Estimates, from a fitted model

Q: What is the ML-estimated shear modulus of BiCu$_2$Al?
A: 32 GPa. Correction: the ML-estimated thermal conductivity of La2ScTaO7 is 1.47 W/(m K). The ML-estimated highest phonon frequency ω_max of V$_3$NF$_2$ is 65.2 meV. Exercise 4. Use the fact that the ML-estimated fundamental band gap of KNiPO3 is 4.32 eV. The room-temperature ML-estimated Debye temperature Θ_D of PtLaAs comes to 252 K. Working with Ga$_2$Li$_3$P$_3$O$_{12}$? Remember its ML-estimated formation enthalpy is -2.58 eV/atom. Students should remember that Ga1.99Fe0.01GeO5 [P-1] has an ML-estimated linear thermal expansion coefficient of 6.7 ppm/°C. What's the ML-estimated Young's modulus of BrNi$_2$? It's 61 GPa.